These calculated values have been blurred a little, so none is exact.

The approximate HSE06 hybrid DFT result for the 3D migration barrier of interstitial Ca (Ca_i) diffusion in garnet Y3Al5O12 (Ia-3d, 2+ charge state) is about 1.27 eV.
Approximate r2SCAN meta-GGA predicts the metastable (-/2-) CTL above the VBM for Ga replacing Zr adjacent to La replacing Zr in baddeleyite (zirconium(IV) oxide) to be 0.78 eV.
Result for Ga on Hf's site next to La on Hf's site in HfZrO4 (Pc, an ordered alloy) (remark: the host may rearrange around Ga_Hf–La_Hf(0)), approximate r2SCAN meta-GGA level, pairing energy (Ga_Hf^× + La_Hf^× -> (Ga_Hf-La_Hf)^×, positive means attraction): about 1.56 eV.
The approximate HSE06 hybrid DFT result for the 3D migration barrier of interstitial Ru (Ru_i) diffusion in garnet Y3Al5O12 (Ia-3d, 4+ charge state, unpaired electrons: 2) (remark: In r2SCAN a form with the displaced host atom further from the guest, or the host further rearranged, lies up to 0.2 eV below the lowest compact form) is about 1.50 eV.
In the case of substitutional Ga adjacent to substitutional S in elemental silicon, the pairing energy (neutral pair from neutral constituents, positive means attraction) from approximate HSE06 hybrid DFT is 1.98 eV.
Density functional theory with approximate r2SCAN+rVV10 with HSE06 band edges puts the band offset VBM(SiS2) − VBM(Ba2ZrO4) for the silicon disulfide (110) (Ibam)/Ba2ZrO4(110) (I4/mmm) heterojunction at about -1.13 eV.
The pairing energy (In_Si′ + P_Si^• -> (In_Si-P_Si)^×, positive means attraction) obtained with approximate r2SCAN meta-GGA for substitutional In adjacent to substitutional P in elemental silicon is 0.8 eV.
